These calculated values have been blurred a little, so none is exact.

Approximate r2SCAN binding energy of the solute-vacancy pair (positive when bound) for the Pt–vacancy pair moving on the Ag sublattice in fcc silver: about 0.01 eV.
Estimated binding energy of the solute-vacancy pair (positive when bound) for the Pt–vacancy pair moving on the Ag sublattice in fcc silver (approximate r2SCAN): 0.0 eV.
Density functional theory with approximate r2SCAN puts the binding energy of the solute-vacancy pair (positive when bound) for the Zn–vacancy pair moving on the Au sublattice in fcc gold at 0.10 eV.
The binding energy of the solute-vacancy pair (positive when bound) for the Ag–vacancy pair moving on the Al sublattice in fcc aluminum, according to approximate r2SCAN, is about 0.2 eV.
Density functional theory with approximate r2SCAN puts the binding energy of the solute-vacancy pair (positive when bound) for the Mg–vacancy pair moving on the Al sublattice in fcc aluminum at about 0.02 eV.
For the binding energy of the solute-vacancy pair (positive when bound) of Ta migration by the vacancy mechanism in Ir (Fm-3m, fcc, on Ir's site, paired with a vacancy of Ir), approximate r2SCAN yields -0.12 eV.
The approximate r2SCAN value of the binding energy of the solute-vacancy pair (positive when bound) for the Pd–vacancy pair moving on the Nb sublattice in bcc niobium is 0.26 eV.
At the approximate r2SCAN level, the binding energy of the solute-vacancy pair (positive when bound) for the Nb–vacancy pair moving on the Al sublattice in fcc aluminum is 0.13 eV.
The approximate r2SCAN prediction for the binding energy of the solute-vacancy pair (positive when bound) of the Zr–vacancy pair moving on the Mo sublattice in bcc molybdenum is about 0.17 eV.
We report the approximate r2SCAN binding energy of the solute-vacancy pair (positive when bound) for the Nb–vacancy pair moving on the Ti sublattice in hcp titanium as 0.1 eV.
As for Sn migration by the vacancy mechanism in Pt (Fm-3m, fcc, on Pt's site, paired with a vacancy of Pt), the binding energy of the solute-vacancy pair (positive when bound) with approximate r2SCAN comes out at 0.21 eV.
Within approximate r2SCAN, the binding energy of the solute-vacancy pair (positive when bound) for Si migration by the vacancy mechanism in Ni (Fm-3m, fcc, on Ni's site, paired with a vacancy of Ni) comes to about 0.09 eV.
The predicted binding energy of the solute-vacancy pair (positive when bound) for Ru migration by the vacancy mechanism in Au (Fm-3m, fcc, on Au's site, paired with a vacancy of Au), using approximate r2SCAN, is -0.02 eV.
At the approximate r2SCAN level, the binding energy of the solute-vacancy pair (positive when bound) for the Sn–vacancy pair moving on the Nb sublattice in bcc niobium is 0.37 eV.
Estimated binding energy of the solute-vacancy pair (positive when bound) for vanadium migration by the vacancy mechanism in Ir (Fm-3m, fcc, on Ir's site, paired with a vacancy of Ir) (approximate r2SCAN): -0.2 eV.
Note that the approximate r2SCAN binding energy of the solute-vacancy pair (positive when bound) for the Zr–vacancy pair moving on the Cu sublattice in fcc copper is about 0.31 eV.
Approximate r2SCAN puts the binding energy of the solute-vacancy pair (positive when bound) for the Ge–vacancy pair moving on the Ni sublattice in fcc nickel at 0.26 eV.
Result for the Al–vacancy pair moving on the Ni sublattice in fcc nickel, approximate r2SCAN level, binding energy of the solute-vacancy pair (positive when bound): 0.04 eV.
